A fitted model's guesses for known or invented materials (not calculations)

[ML-r2SCAN] monoclinic KHfO₅As (C2/c): band gap pressure coefficient = 20 meV/GPa
[ML-r2SCAN] Y2Co3PtIn2 (P3m1): ρλ product along the best axis = 18 ×10⁻¹⁶ Ω m²
[ML-r2SCAN] orthorhombic VZn₂BiO₆ (Cmcm), neutral Zn vacancy defect, Zn-rich: net moment change = 0.0 μB
[ML-r2SCAN shifted to the HSE06 gap] monoclinic Mg₄Si₂O₇F₂ (P2₁/c): photon energy at which the direct absorption coefficient reaches 10 μm⁻¹ = 8.4 eV